ML-DFT (r2SCAN) predicts that a Zr2S19Al39(112) slab (space group No. 25) has a surface energy σ of 0.71 J/m2.
ML-DFT (r2SCAN) predicts that the (2-1-12) surface of Lu2PuAlPbAu (space group P-31m) has a surface energy σ of 1.12 J/m2.
ML-DFT (r2SCAN) predicts that the (110) surface of Na2GeTe3 (space group Cmc21) has a surface energy σ of 0.18 J/m2.
ML-DFT (r2SCAN) predicts that a (110)-oriented surface of YPt2Rh4 intermetallic (space group No. 136) has a surface energy σ of 1.98 J/m2.
ML-r2SCAN+rVV10 gives the (11-3) surface of In3AsS3 (space group Cm) a surface energy σ of 0.57 J/m2.
ML-DFT (r2SCAN) predicts that a (111)-oriented surface of NiPt8 intermetallic (space group No. 12) has a surface energy σ of 1.88 J/m2.
ML-DFT (r2SCAN) predicts that the (010) surface of Tl2TaOF6 (space group Cc) has a surface energy σ of 0.20 J/m2.
ML-r2SCAN+rVV10 predicts that a (100)-oriented surface of samarium aluminum telluride SmAl3Te6 (space group No. 130) has a surface energy σ of 0.35 J/m2.
ML-DFT (r2SCAN) predicts that a (10-13)-oriented surface of lithium thallium molybdenum oxide LiTl3Mo2O8 (space group No. 186) has a surface energy σ of 0.28 J/m2.
ML-r2SCAN+rVV10 gives a hafnium diselenide(101) slab (space group No. 62) a surface energy σ of 0.43 J/m2.
ML-DFT (r2SCAN) gives the (10-10) surface of Sr2Pt3Zn6 (space group P-62m) a surface energy σ of 0.91 J/m2.
ML-DFT (r2SCAN) gives the (10-1) surface of Ti4V8Ga3Co9 (space group P1) a surface energy σ of 2.58 J/m2.
ML-DFT-PBEsol predicts that a CoFe4LaSi4Ge3(100) slab (space group No. 107) has a surface energy σ of 1.65 J/m2.
ML-r2SCAN+rVV10 predicts that the (11-1) surface of Cs2TlSb (space group P21/m) has a surface energy σ of 0.26 J/m2.
ML-r2SCAN+rVV10 predicts that a Ca2SrGe3Te6(0001) slab (space group No. 164) has a surface energy σ of 0.37 J/m2.
ML-DFT (r2SCAN) predicts that the (30-32) surface of Ca12N7Cl2F7 (space group P-6) has a surface energy σ of 0.67 J/m2.
ML-DFT (r2SCAN) predicts that the (11-26) surface of Mn2S3 (space group R-3) has a surface energy σ of 0.46 J/m2.
ML-DFT (r2SCAN) predicts that a (011)-oriented surface of copper tin sulfide Cu8SnS6 (space group No. 33) has a surface energy σ of 0.30 J/m2.
ML-r2SCAN+rVV10 predicts that a (010)-oriented surface of potassium palladium oxide KPdO (space group No. 61) has a surface energy σ of 0.56 J/m2.
ML-DFT (r2SCAN) gives a (013)-oriented surface of FeCo2Rh3 intermetallic (space group No. 19) a surface energy σ of 2.19 J/m2.
ML-DFT (r2SCAN) gives a (001)-oriented surface of lithium technetium oxide Li3TcO4 (space group No. 59) a surface energy σ of 0.51 J/m2.
ML-DFT (r2SCAN) predicts that a (331)-oriented surface of lead tin chloride Pb2SnCl6 (space group No. 225) has a surface energy σ of 0.08 J/m2.
ML-DFT (r2SCAN) gives a RuSiTe(001) slab (space group No. 129) a surface energy σ of 0.08 J/m2.
ML-r2SCAN+rVV10 predicts that a (100)-oriented surface of ringwoodite (magnesium orthosilicate) has a surface energy σ of 1.84 J/m2.